Machine-learning estimates, not calculations

estimated r2SCAN+rVV10 gives a Zr(10-10) [P6₃/mmc]/Mo(110) [Im-3m] stack a work per unit area to separate the interface into two free surfaces of 4.61 J m⁻².
estimated r2SCAN+rVV10 predicts that a NbAu₂(10-11) [P6/mmm]/CuInS₂(101) [I-42d] stack (remark: this method failed a lab check: work of separation) has a work per unit area to separate the interface into two free surfaces of 1.77 J m⁻².
estimated r2SCAN+rVV10 gives a RuB₂(110) [Pmmn]/MgGeN₂(010) [Pna2₁] stack (remark: this method failed a lab check: work of separation) a work per unit area to separate the interface into two free surfaces of 2.64 J m⁻².
estimated r2SCAN+rVV10 predicts that an Al(111) [Fm-3m]/NaH(100) [Fm-3m] stack (remark: this method failed a lab check: work of separation) has a work per unit area to separate the interface into two free surfaces of 0.45 J m⁻².
estimated r2SCAN+rVV10 predicts that a Ru(10-10) [P6₃/mmc]/Fe₃Si(100) [Fm-3m] stack has a work per unit area to separate the interface into two free surfaces of 5.53 J m⁻².
estimated r2SCAN+rVV10 predicts that a CaF₂(111) [Fm-3m]/Bi₂O₂Te(101) [I4/mmm] stack has a work per unit area to separate the interface into two free surfaces of 0.31 J m⁻².
estimated r2SCAN+rVV10 predicts that a WTe₂(001) [Pmn2₁]/TmAu(110) [Pm-3m] stack has a work per unit area to separate the interface into two free surfaces of 1.26 J m⁻².
estimated r2SCAN+rVV10 gives a V₃B₄(001) [Immm]/Cs₂P₃(111) [Fmmm] stack (remark: this method failed a lab check: work of separation) a work per unit area to separate the interface into two free surfaces of 1.12 J m⁻².
estimated r2SCAN+rVV10 gives Fm-3m Al(100) on I4/mcm TiSb2(112) a work per unit area to separate the interface into two free surfaces of 1.56 J m⁻².
estimated r2SCAN+rVV10 gives Pm-3m HfRu(100) on R-3m HgIn(10-14) a work per unit area to separate the interface into two free surfaces of 3.28 J m⁻².
estimated r2SCAN+rVV10 predicts that a NbTe₄(100) [P4/mcc]/MgSb₂O₆(001) [P4₂/mnm] stack (remark: this method failed a lab check: work of separation) has a work per unit area to separate the interface into two free surfaces of 0.77 J m⁻².
estimated r2SCAN+rVV10 gives Pm-3m PdCu3(100) on P213 RuGe(100) (remark: this method failed a lab check: work of separation) a work per unit area to separate the interface into two free surfaces of 2.99 J m⁻².